Output of a DFT surrogate for real and hypothetical materials (not simulated directly):

With ML-r2SCAN meta-GGA, we obtain for tetragonal Sc$_{3}$HfRh$_{4}$ in P4/mmm a compression modulus of 159 GPa. With ML-r²SCAN with HSE06's shift, we obtain for a-Ga$_{19}$Se$_{33}$Te$_{48}$ (remark: a learned potential made the glass; this method failed a lab check) an estimated E$_{g}$ (Tauc) of 0.7 eV. With ML-r2SCAN meta-GGA, we obtain for the ScRu/β-Ga$_{2}$O$_{3}$($\bar{2}$01) metal-semiconductor junction a γ$_{int}$ of -2.3 J m⁻². Calculations on monoclinic TaAgSb$_{2}$O$_{6}$ in C2/c with ML-r2SCAN meta-GGA yield an estimated VBM–CBM gap of 2.5 eV. With ML-HSE06 hybrid DFT, we obtain for Fe2SbH4Rh2O10 in P3 an estimated VBM–CBM gap of 2.4 eV. Calculations on BaLa3Mg4 in Pmmm with ML-r2SCAN meta-GGA yield an estimated VBM–CBM gap of 0.0 eV. Calculations on the (01-13) surface of Ta7Hg2C6 in P-3m1 with ML-RPBE yield an E$_{ads}$ of NH$_{2}$ (RPBE) of -0.8 eV. Calculations on the junction between In$_{0.125}$Ga$_{0.875}$As$_{0.1875}$Sb$_{0.8125}$ and InGaAs (81.25% In) on a (001) GaSb substrate with ML-HSE06 with spin–orbit coupling (remark: this method failed a lab check) yield an E$_{v}$(In$_{0.125}$Ga$_{0.875}$As$_{0.1875}$Sb$_{0.8125}$) - E$_{v}$(In$_{0.8125}$Ga$_{0.1875}$As) of 0.5 eV. Calculations on a (001) slab of triclinic Hg$_{2}$VO$_{3}$ in P$\bar{1}$ with ML-r2SCAN meta-GGA yield an E$_{vac}$ − E$_{VBM}$ of 5.9 eV. Calculations on a NbSe$_{2}$ contact to single-layer MoSSe (S side down) with ML-r²SCAN+rVV10 yield an unrelaxed separation energy per unit area of 0.3 J m⁻². Calculations on a (111) slab of cubic NpAu$_{3}$ in Pm$\bar{3}$m with ML-RPBE yield an E$_{ads}$ of OH (RPBE) of -0.9 eV. With ML-r²SCAN+rVV10, we obtain for a (110) slab of orthorhombic CdGaSbTe in Pmn2$_{1}$ an E$_{vac}$ − E$_{VBM}$ of 5.0 eV. Calculations on a (011) slab of orthorhombic PbIn$_{2}$S$_{4}$ in Cccm with ML-r²SCAN+rVV10 yield a specific surface energy of 0.4 J m⁻². With ML-r²SCAN+rVV10, we obtain for a tetragonal NbP(101)/hexagonal Hf$_{3}$Al$_{3}$C$_{5}$(0001) junction (remark: this method failed a lab check) a work of separation W$_{sep}$ of 3.1 J m⁻². Calculations on Ba3Fe2PdO9 in P-3m1 with ML-r²SCAN+U (remark: without LO-TO splitting) yield a highest-frequency Γ mode without LO–TO splitting of 577 cm⁻¹. Calculations on an Os(0001)/TiO2-terminated SrTiO$_{3}$(001) stack with ML-r²SCAN+rVV10 with HSE06 band edges yield an n-type SBH of 0.4 eV. Calculations on monoclinic Zn$_{2}$Pb$_{3}$O$_{8}$ in C2/m with ML-r2SCAN meta-GGA yield an optical dielectric constant of 5.5. Calculations on O vacancy in Mg2TiO4 in Pnma with ML-r²SCAN with HSE06 band edges (remark: further charges may be stable) yield a (+1/0) charge transition level above the VBM of 3.8 eV. With ML-r²SCAN+rVV10, quasi-harmonic to first order, we obtain for SnSb4Mo4PbSe6 in P1 an α$_{V}$/3 at 300 K (r2SCAN) of 9 ppm/°C. Calculations on the Sc$_{5}$Si$_{3}$/Si(111) metal-semiconductor junction, with Sn segregation with ML-r²SCAN with HSE06 band edges (remark: this method failed a lab check) yield an n-type SBH of 0.2 eV. With ML-r²SCAN+rVV10, we obtain for tetragonal Al$_{2}$PbSiP$_{4}$ in I$\bar{4}$ an isotopically pure average lattice thermal conductivity at 300 K (r2SCAN, BTE) of 9 W/m·K. With ML-r²SCAN+rVV10, we obtain for a monoclinic In$_{6}$S$_{7}$(101)/orthorhombic Au$_{2}$O$_{3}$(110) junction (remark: this method failed a lab check) a work of separation W$_{sep}$ of 2.3 J m⁻². With ML-r2SCAN meta-GGA, we obtain for a neutral N vacancy in La8C3N in P63mc (N-rich) a formation energy E$_{f}$ of 3.5 eV. With ML-r2SCAN meta-GGA, we obtain for Ba3CaAl8 in R3m a formation energy of -0.2 eV per atom. Calculations on a-W$_{0.73}$In$_{0.27}$O$_{2.595}$ with ML-r2SCAN meta-GGA (remark: a learned potential made the glass) yield a static relative permittivity of 11. With an ML model of a dielectric-dependent hybrid with spin–orbit coupling, we obtain for the junction between PbSnO$_{3}$ and YAl$_{0.25}$In$_{0.75}$O$_{3}$ on a (001) GdScO$_{3}$ substrate (remark: this method failed a lab check) an E$_{v}$(PbSnO$_{3}$) - E$_{v}$(YAl$_{0.25}$In$_{0.75}$O$_{3}$) of 0.5 eV. With ML-r2SCAN meta-GGA, we obtain for a (331) slab of cubic Ti$_{3}$Ni$_{12}$Si in Fm$\bar{3}$m a workfunction of 4.5 eV. Calculations on RbKAl2Cl8 in R-3 with ML-r²SCAN+rVV10 yield an electron effective mass of 0.5 m_e. With ML-r2SCAN meta-GGA, we obtain for a (001) slab of tetragonal La$_{2}$Ga in I4/mmm a specific surface energy of 0.8 J m⁻². With ML-r2SCAN meta-GGA, we obtain for Hg2Ge4Te3As4S9 in P2/c a formation energy of -0.2 eV per atom. Calculations on a rhombohedral Sb(0001)/orthorhombic Nb$_{3}$B$_{4}$(011) junction with ML-r²SCAN+rVV10 (remark: this method failed a lab check) yield a work of separation W$_{sep}$ of 2.4 J m⁻². With an ML model of a dielectric-dependent hybrid with spin–orbit coupling, we obtain for the junction between KTaO$_{3}$ and PbHf$_{0.25}$Ge$_{0.75}$O$_{3}$ on a (001) SrHf$_{0.5}$Ge$_{0.5}$O$_{3}$ substrate (remark: this method failed a lab check) an E$_{c}$(PbHf$_{0.25}$Ge$_{0.75}$O$_{3}$) - E$_{c}$(KTaO$_{3}$) of 0.1 eV.